Estimates, from a fitted model

Columns: ML-estimated band gap [eV]; ML-estimated formation enthalpy per atom [eV/atom]
Cs2Al2Sb2O7 | 4.22, -2.37
tetragonal CuIn0.13Ga0.87Se2 (I-42d) | 1.57, -0.57
cubic RbCuP (F-43m) | 1.34, -0.39
InSb0.03As0.97 | 0.37, -0.28
CsEr0.96Fe0.04Se3Zn | 2.28, -1.59
Co4SiC4 | 0.56, 0.03
trigonal BiTe0.99Se0.01I (P3m1) | 0.41, -0.29
BeSn2Au4O6F6 | 2.03, -1.47
HgTe0.2S0.8 | 0.61, -0.21
Sr2CoP2Se8 | 1.76, -0.91
As32Ir6O21 | 1.73, -0.83
PbP2H16C6I2 | 2.37, -0.09
Pr2GeO4(CO3) | 5.20, -2.83
Sr2ZnCd2(SO)2 | 2.33, -1.80
Ca2SrTeO6 | 4.12, -2.70
Rb2PbO2 | 2.49, -1.35